Estimates, from a fitted model

# ML-estimated Poisson's ratio σ
Lu2Zr2O7: 0.27
Zr2Sc3C3N2: 0.20
Mn2SiH2O5: 0.31
TiBr8: 0.28
Ba17Sr3H3NO24: 0.30
HZrCN: 0.28
HfSn4Mo4N: 0.27
La4S4N2O23: 0.32
Na0.07Li0.63CoO2: 0.29
La3Ni4Ga4: 0.34
Cr2GaB2: 0.20
La5Ag2: 0.35
Au0.95Pd0.05: 0.42
MnAg2TeS4: 0.35
TiMn4CN4: 0.26
Cs0.95K0.05O1.87: 0.34
Ti2V2S3N: 0.23
BaH4SeO6: 0.32
Gd4Zr3O12: 0.28
C12H6Br2N: 0.32